Sc3BO3N2 in Pnma, (001) surface by ML-DFT-r2SCAN → direction-averaged surface stress (tensile positive) 1.93 N/m
Ta4Al6Ir5W3 in Cmmm, (010) surface by ML-DFT-r2SCAN → direction-averaged surface stress (tensile positive) 2.82 N/m
MnCa2O4 in I41/a, (101) surface by ML-r²SCAN+U → direction-averaged surface stress (tensile positive) 0.29 N/m
LiSbS in Pnma, (100) surface by ML-DFT-r2SCAN → direction-averaged surface stress (tensile positive) 0.07 N/m
Fe2NiAl in F-43m, (110) surface by ML-DFT-r2SCAN → direction-averaged surface stress (tensile positive) 1.95 N/m
Sr3Ni2O8 in R-3m, (0001) surface by ML-r²SCAN+U → direction-averaged surface stress (tensile positive) 0.69 N/m
Ba2In2Bi5 in P4/mmm, (102) surface by ML-DFT-r2SCAN → direction-averaged surface stress (tensile positive) 0.56 N/m
LiLu2AgMg8S12 in F222, (021) surface by ML-r²SCAN+rVV10 → direction-averaged surface stress (tensile positive) 1.01 N/m